However they are worded, all statements below give machine-learned estimates of the named method's results, not calculations or measurements. Some random noise has been added.

In this work, the incremental interstitial binding energy for the Hf interstitial bound to the GaV cluster in diamond cubic Si (Fd-3m) (remark: all defects neutral) at the ML-estimated HSE06 level is 3.2 eV.
System: a complex of one vacancy and one Zn and two As on adjoining lattice sites in diamond cubic Si (Fd-3m); functional: ML-estimated HSE06; total binding energy (energy released on assembling the neutral cluster from isolated neutral defects): 4.8 eV.
The ML-estimated HSE06 data give the binding energy of the complex for neutral pair from neutral constituents (positive = bound) for the Li<sub>Ge</sub>–Zn<sub>i</sub> center in zinc-blende SiGe (F-43m, ordered alloy) as 4.4 eV.
The short answer is that the ML-estimated HSE06 total vacancy-dopant binding energy for a vacancy with three N and one Sn on neighbouring lattice sites in diamond cubic Si (Fd-3m) (remark: all defects neutral) is about 7.83 eV.
The ML-estimated HSE06 data give the binding energy Eb for neutral defects (positive if bound) for a defect pair of substitutional Ca on the Si site and substitutional Ni on the Si site in zinc-blende Si0.5Ge0.5 (F-43m, no. 216, chemically ordered alloy) as about 0.59 eV.
The predicted pair binding energy for neutral defects (energy cost of separating the pair) for In on Ge's site next to In on Ge's site in zinc-blende SiGe (F-43m, an ordered alloy), using ML-estimated HSE06, is about 0.53 eV.
Within ML-estimated HSE06, the sequential binding energy (energy with which the preformed neutral cluster holds one further neutral interstitial) for the B3V cluster in diamond-cubic Ge with an extra B atom between lattice sites attached comes to 4.7 eV.
For the complex formed when a single S interstitial joins a vacancy whose nearest neighbours include one N in diamond-cubic germanium (Fd-3m), we find the ML-estimated HSE06 incremental binding energy (separate cluster and interstitial minus the combined complex, all neutral) to be 4.06 eV.
ML-estimated HSE06 puts the attachment energy (one extra neutral interstitial joining a neutral cluster, positive if bound) for the B interstitial added to a single SiV defect in diamond-cubic Ge (Fd-3m) at about 6.2 eV.
We consider a complex of one vacancy and two C and two In on adjoining lattice sites in diamond-cubic Ge (remark: all defects neutral), for which the ML-estimated HSE06 total cluster binding energy is 2.1 eV.
ML-estimated HSE06 | F_Si–Y_Ge in zinc-blende SiGe (F-43m, no. 216, ordered mixed crystal) | complex binding energy (neutral pair from neutral constituents, positive = bound) | 4.06 eV
What does ML-estimated HSE06 give for the association energy (neutral defects, positive if bound) of Y on Si's site next to Zr on Ge's site in zinc-blende SiGe (F-43m, an ordered alloy)? 2.8 eV.
Using ML-estimated HSE06, we find that the interstitial binding energy (relative to the existing neutral cluster and a distant neutral interstitial, positive if bound) for the defect in diamond-cubic Ge (Fd-3m) made by adding an extra Nb atom between lattice sites to the SeV complex is 2.6 eV.
In the case of the B_Si-Pd_i complex in zinc blende SiGe (F-43m, ordered arrangement of the alloy atoms), the binding energy of the complex (neutral pair from neutral constituents, positive = bound) from ML-estimated HSE06 is about 0.87 eV.
